Surrogate-model predictions

formula	symmetry	system	theory	remark	result
4H-SiC	P63mc	complex of tin replacing a carbon atom and interstitial fluorine	ML-HSE06	shallow levels aren't counted	transition level for +2/+1 relative to the VBM 0.35 eV
HfZrO4	Pc	Sc_Zr-H_i pair, an ordered alloy	ML-estimated HSE06	shallow levels aren't counted	thermodynamic charge transition level (+1/0) from the valence band 0.53 eV
monoclinic HfO2	P21/c	extra Ni atom between lattice sites paired with a single Cr interstitial at nearest-neighbour distance	ML-predicted HSE06	shallow levels aren't counted	transition level for +5/+4 relative to the VBM 1.61 eV
β-Si3N4	-	1NN complex of the Li_i defect with Ge occupying one Si site	ML-HSE06	shallow levels aren't counted	ε(-1/-3) referenced to the valence band edge 5.68 eV
α-Al2O3	R-3c	nearest-neighbor pair of interstitial lithium and silicon on the aluminum site	estimated HSE06	shallow levels aren't counted	location of ε(+2/0) above the valence band edge 6.12 eV
α-quartz SiO2	-	C-on-Si substitution paired with a single Sr atom replacing Si at nearest-neighbour distance	ML-estimated HSE06	shallow levels aren't counted	energy of the +2/+1 transition above the valence band top 0.61 eV
β-Ga2O3	-	Li at an interstitial site as a nearest neighbour of the Mn interstitial	ML-HSE06	shallow levels aren't counted	transition level above valence band (+4/+3) 1.06 eV
wurtzite GaN	-	nearest-neighbour pair of one Y atom in place of a host Ga atom and a vacancy on the Ga sublattice	ML-predicted HSE06	shallow levels aren't counted	energy of the +1/0 transition above the valence band top 0.62 eV
monoclinic ZrO2	-	Cl interstitial directly beside As on the O sublattice	ML-estimated HSE06	shallow levels aren't counted	energy of the +6/+4 transition above the valence band top 1.46 eV
wurtzite AlN	P63mc	nearest-neighbor pair of titanium on the aluminum site and a tellurium atom occupying a nitrogen site	surrogate HSE06	shallow levels aren't counted	transition level above valence band (0/-1) 5.51 eV
litharge-type SnO	-	Mo_Sn-H_i pair	ML-HSE06	shallow levels aren't counted	transition level above valence band (+2/+1) 0.13 eV
InGaZnO4	P2/m	single B atom replacing Ga next to Na occupying one Ga site, an ordered alloy	ML-predicted HSE06	shallow levels aren't counted	location of ε(-1/-2) above the valence band edge 1.35 eV
zinc-blende GaAs	F-43m	As vacancy beside Se on the As site	estimated HSE06	shallow levels aren't counted	E(+2/0) − E_VBM 0.48 eV
cubic Y2O3	Ia-3	F on O's site next to interstitial Ni	surrogate HSE06	shallow levels aren't counted	transition level above valence band (-1/-2) 5.55 eV
c-Si	-	Ga on Si's site next to Pd on Si's site	surrogate HSE06	shallow levels aren't counted	thermodynamic charge transition level (0/-1) from the valence band 0.78 eV
wurtzite ZnO	-	nearest-neighbor pair of interstitial nitrogen and a vacancy on the zinc site	ML-HSE06	shallow levels aren't counted	+2/+1 charge-state transition energy above the VBM 0.55 eV
germanium-I	-	pair made of substitutional vanadium and a monovacancy	ML-HSE	shallow levels aren't counted	(3-/2-) triple acceptor level above the valence band 0.48 eV
cubic CdTe	-	Fe on Cd's site next to interstitial H	estimated HSE06	shallow levels aren't counted	ε(+1/-1) − E_V 1.39 eV
hafnon (HfSiO4)	-	S at a site normally held by O adjacent to one W atom in place of a host Hf atom	estimated HSE06	shallow levels aren't counted	position of the 0/-1 level above the VBM 5.34 eV
rutile GeO2	-	C_O-Sb_Ge pair	ML-predicted HSE06	shallow levels aren't counted	0/-1 charge-state transition energy above the VBM 2.67 eV